None of the values below was calculated or measured; each is a machine-learned estimate of what the named method would yield. Some random noise has been added.

The ML-estimated r2SCAN value of the interfacial dopant segregation energy for the Au_i defect where YPt₂ meets Si(001) (remark: an idealized interface) is -2.14 eV.
Estimated segregation energy (minimum dopant energy over interface sites minus its energy within the semiconductor) for an extra H atom between lattice sites at the buried interface of Er₅Si₃ (Mn5Si3 type)-covered Ge(111) (remark: an idealized interface) (ML-estimated r2SCAN): -1.79 eV.
Next is a substitutional Be atom at the Si(001) face beneath a layer of Zr₀.₉Al₀.₁O₁.₉₅ (remark: an idealized interface; a learned potential made the glass), where ML-estimated r2SCAN puts the segregation energy (negative when the best interface site is more stable than a site inside the semiconductor) at -1.0 eV.
For the Nb₅Si₃/Ge(001) heterointerface hosting a substitutional C atom (remark: an idealized interface), the segregation energy (minimum dopant energy over interface sites minus its energy within the semiconductor) at the ML-estimated r2SCAN level of theory is -2.1 eV.
Modelling an extra Hf atom between lattice sites located at the SiGe(110)/Er₂Pt boundary (remark: an idealized interface) with ML-estimated r2SCAN, one finds that the segregation energy per atom (most stable interface position minus a position inside the semiconductor) is -2.0 eV.
When Be occupying one Si site at the SiGe(110) face beneath a layer of NiGe (remark: an idealized interface) is treated with ML-estimated r2SCAN, the segregation energy (negative when the best interface site is more stable than a site inside the semiconductor) is -0.88 eV.
System: W at an interstitial site at an interface site in the Hf₂La₂O₇/Si(001) stack (remark: an idealized interface; a learned potential made the glass); functional: ML-estimated r2SCAN; interfacial segregation energy (energy at the preferred interface site, taking the semiconductor interior as zero): 0.2 eV.
In the ML-estimated r2SCAN description of the Bi-on-Si substitution at the interface that SiGe(110) forms with La₃In (remark: an idealized interface), the segregation energy is -1.87 eV.
As for an interface between Pt₂Ge (Fe2P type) and Si(111) containing a single Al atom replacing Si (remark: an idealized interface), the best-site segregation energy (interface minus semiconductor interior) with ML-estimated r2SCAN comes out at about -1.9 eV.
